Estimated by a model fitted to DFT

{"formula": "HfO2", "sg": "Pca21", "case": "vacancy left by a missing Hf atom immediately neighbouring one N atom in an interstitial position", "xc": "ML-HSE06", "remark": "shallow levels aren't counted", "(+1/-1) level measured from the valence band maximum [eV]": 2.03}